A fitted model's guesses for materials that may not exist

ML-r2SCAN with HSE06 band edges gives the SiGe(110)/CoSi interface (remark: this method failed a lab check) an n-SBH of 0.7 eV.